We study the vanadium bismuth platinum oxide VBiPt3O10, whose ML-estimated melting point is 1234 kelvin.
intermetallic CeMg2: ML-estimated melting point = 1100 K
If I recall correctly, Sr2Ga2O5 has an ML-estimated melting point of 1653 K.